According to ML-r2SCAN meta-GGA, the (120) surface of Sr3CrF8 (P1) has an E_surf of 0.46 J/m^2. According to ML-r2SCAN meta-GGA, the NaBAs(0001) surface (No. 164) has an E_surf of 0.21 J/m^2. According to ML-r2SCAN meta-GGA, the (201) surface of LiMgBO3 (C2/c) has an E_surf of 0.91 J/m^2. At the ML-r2SCAN meta-GGA level, the (021) surface of Ti3NbN4 (Cmmm) shows an E_surf of 1.53 J/m^2.